# Machine-learning estimates for materials that may not exist

Task: estimate the ML-r2SCAN meta-GGA result for Hf8S3N2 (R-3m).
Answer: modulus of elasticity 210 GPa

Task: estimate the ML-r2SCAN meta-GGA result for Li3Y4Al3S12 (R3m).
Answer: predicted direct band gap deformation potential ∂E_g,dir/∂ln V 1.62 eV

Task: estimate the ML-r2SCAN meta-GGA result for ScPd2V2 (I4/mmm).
Answer: T_Debye 320 K

Task: estimate the ML-r²SCAN with HSE06 band edges result for PtIn2 on Ga2AsSb(001) (remark: this method failed a lab check).
Answer: hole injection barrier 0.19 eV